# Machine-learning estimates for materials that may not exist (not calculations)

crystal	symmetry	system	method	remark	result
HgH2PO4	P21/c	-	ML-hybrid DFT (HSE06)	-	predicted VBM–CBM gap 4.47 eV
Cs4Sc3AlP8Se12S16	C2	-	ML-r2SCAN+rVV10	-	electron band mass 2.44 m_0
Ba2WSe5	P212121	(001) surface plane	ML-DFT (r2SCAN)	-	ionization potential (IP) 4.62 eV
orthorhombic RuB2 (001)/cubic GaSb (110)	-	-	ML-r2SCAN+rVV10	this method failed a lab check	interfacial work of separation 2.03 J/m^2
a-Ge–Si–O–N (23.8 at.% Ge, 14.6 at.% Si, 30.8 at.% O and 30.8 at.% N)	-	-	ML-r2SCAN with HSE06's shift	a learned potential made the glass; this method failed a lab check	predicted Tauc-plot optical bandgap 3.76 eV
tetragonal MnPt (001)/orthorhombic BaSiO3 (001) interface	-	-	ML-r2SCAN+rVV10 with HSE06 band edges	this method failed a lab check	φ_Bn 1.55 eV
Cs3Ge8Si15	Pm-3n	(100) surface	ML-DFT (r2SCAN)	-	E_surf 0.75 J/m^2
Pt3Sn (111)–ZrSiO4 (100) (zircon type) interface	-	-	ML-r2SCAN+rVV10 with HSE06 band edges	-	φ_Bn 2.51 eV
La2ZnS4	Pnma	-	ML-r2SCAN+rVV10	without LO-TO splitting	maximum zone-center phonon frequency (no LO-TO splitting) 352 1/cm
hexagonal YGa2 (10-11)/Zr2C (01-11) [P-3m1]	-	-	ML-r2SCAN+rVV10	this method failed a lab check	interfacial work of separation 2.38 J/m^2
BiIn2IrO8	P1	at 300 K	ML-DFT (r2SCAN)	-	monoisotopic lattice thermal conductivity 7.0 W/m·K
CdS0.625Te0.375/GaSb on GaSb(001)	-	-	ML-HSE06 + SOC	this method failed a lab check	CBM of the second layer relative to the first layer 0.44 eV